Properties predicted by machine learning for materials that may not exist (not first-principles results).

compound  space group  functional  electron band mass [m_e]
triclinic C20H34N6CuO4  P-1  ML-r2SCAN+rVV10  31